# Properties predicted by machine learning for known or invented materials (not simulated directly)

Crystal & Symmetry & Method & Mean electron mass [m_e] \\
\hline
BaMnCl₄ & Pnna, orthorhombic & ML-r2SCAN & 4.0 \\
Fe₂Sc₄O₉ & P-3m1, trigonal & ML-r2SCAN+U & 19.4 \\